Compound	Space group	Case	Functional	Remark	Result
TiNi2Ge	Pmmn	(010) surface	ML-r2SCAN	-	surface energy 1.87 J/m²
amorphous Ge19Si17S64	-	-	ML-r2SCAN+D3	a learned potential made the glass	predicted gap without tail states 2.51 eV
non-crystalline 36.1Al2O3-51.7CaO-12.2SiO2 (mol%)	-	-	ML-r2SCAN with HSE06's shift	a learned potential made the glass; this method failed a lab check	predicted Tauc gap 5.57 eV
film of BaNb4O6(001) on Cu(100), fit 2	-	-	ML-r2SCAN+rVV10	this method failed a lab check	work of separation 1.42 J/m²
BGdO3	Pc	-	ML-r2SCAN	without LO-TO splitting	highest zone-center phonon 1370 cm⁻¹
Rh2MoO6	P2_12_12_1	Zr_{Rh}	ML-HSE06	further charges may be stable	transition level above valence band (+1/0) 1.59 eV
Ba3Ga3Cu2Ge3	I-4m2	(100) face	ML-PBEsol	-	work function 3.26 eV
Y4FeZn	C2/c	v_{Y} (q = 0), Y-rich limit	ML-r2SCAN	-	formation energy 1.82 eV
Nb15TiB16	Cmm2	(010) surface	ML-r2SCAN	-	surface energy 3.33 J/m²
junction between CaSnO3 and LaAlxSc1−xO3 (x = 0.25), pseudomorphic on LaGa0.5Y0.5O3(001)	-	-	an ML model of a dielectric-dependent hybrid with spin–orbit coupling	this method failed a lab check	electron barrier from the first layer into the second 2.35 eV
Ag6Hg3Ge3TeSe2S9	Cmc2_1	-	ML-r2SCAN	-	mean lattice thermal conductivity with one isotope of each element at 300 K by the Boltzmann equation in r2SCAN 0.276 W/(m K)
amorphous Si78K17B5 oxide	-	-	ML-r2SCAN	a learned potential made the glass	static dielectric constant 4.83